These calculated values have been blurred a little, so none is exact.

Approximate r2SCAN+rVV10 with HSE06 band edges | the AlInAs2 (112) [zincblende (110)]/rhombohedral MoS2 (0001) heterojunction | conduction band offset Ec(AlInAs2) − Ec(MoS2) | 0.12 eV
System: the KGa3 (110)/SnSb2Te4 (0001) heterojunction; functional: approximate r2SCAN+rVV10 with HSE06 band edges; conduction band offset Ec(KGa3) − Ec(SnSb2Te4): about 0.7 eV.
If approximate r2SCAN+rVV10 with HSE06 band edges is used for the AlGaN2 (010) [wurtzite (10-10)]/ZnO2H2 (001) heterojunction, the resulting conduction band offset Ec(AlGaN2) − Ec(ZnO2H2) is about 0.13 eV.
Estimated conduction band offset Ec(In2O3) − Ec(AgYTe2) for Ia-3 In2O3(100) on P-421m AgYTe2(001) (approximate r2SCAN+rVV10 with HSE06 band edges): -2.07 eV.
The value we adopt for the approximate r2SCAN+rVV10 with HSE06 band edges conduction band offset Ec(AlInP2) − Ec(CeO2) of the AlInP2 (100) [zincblende (110)]/CeO2 (110) heterojunction is 1.21 eV.
Based on approximate r2SCAN+rVV10 with HSE06 band edges, the conduction band offset Ec(BiOF) − Ec(CaHCl) for the BiOF (001)/CaHCl (001) heterojunction is estimated at about -1.99 eV.
